Ti14Nb3Al3C4 (Cc) by ML-r2SCAN -> compression modulus 149 GPa
tetragonal Ni2Fe4Sc2BaSi6 (I4/mmm) by ML-r2SCAN -> compression modulus 95 GPa
Ba3Ru3Ge2B (P-62m) by ML-r2SCAN -> compression modulus 53 GPa
cubic AlCuMgSc (F-43m) by ML-r2SCAN -> compression modulus 82 GPa
monoclinic PtIr5Ni2Co4 (Pm) by ML-r2SCAN -> compression modulus 272 GPa
trigonal Nb2GaNa2N5 (P3m1) by ML-r2SCAN -> compression modulus 139 GPa
H8Si12S4O23F2 (P1) by ML-r2SCAN -> compression modulus 19.5 GPa
Ti3Fe4As (Im-3m) by ML-PBEsol -> compression modulus 216 GPa
tetragonal Re2Nb2Sr3Cs2O13 (I4/mmm) by ML-r2SCAN -> compression modulus 133 GPa
rhombohedral Re3VU2 (R-3m) by ML-r2SCAN -> compression modulus 230 GPa
monoclinic Sr6OC2F3 (C2/m) by ML-r2SCAN -> compression modulus 49.6 GPa
trigonal SnNa12Ge2 (P3) by ML-r2SCAN+rVV10 -> compression modulus 14.3 GPa
tetragonal V2SnO6 (P42/mnm) by ML-PBEsol -> compression modulus 238 GPa
tetragonal Zn3AuNi2 (P4/mmm) by ML-r2SCAN -> compression modulus 155 GPa
hexagonal V2Hf2TmTe3Se (P-62m) by ML-r2SCAN+rVV10 -> compression modulus 92 GPa
orthorhombic Mn2Pd2Ba (Fddd) by ML-r2SCAN -> compression modulus 62 GPa
hexagonal K3OI (P63/mmc) by ML-r2SCAN -> compression modulus 16.7 GPa
Ca4MnNb2ReO12 (P-3m1) by ML-r2SCAN -> compression modulus 164 GPa
tetragonal AcOCl (P4/nmm) by ML-r2SCAN+rVV10 -> compression modulus 77 GPa
La3Au4Al2 (C2/m) by ML-r2SCAN -> compression modulus 80 GPa
AuSbS2 (P21/c) by ML-r2SCAN -> compression modulus 17.7 GPa
trigonal ThPdSe2 (P3m1) by ML-r2SCAN+rVV10 -> compression modulus 70 GPa
tetragonal Ag3Sr5 (I4/mcm) by ML-r2SCAN -> compression modulus 23.2 GPa
orthorhombic NbTiAs (Pnma) by ML-r2SCAN -> compression modulus 174 GPa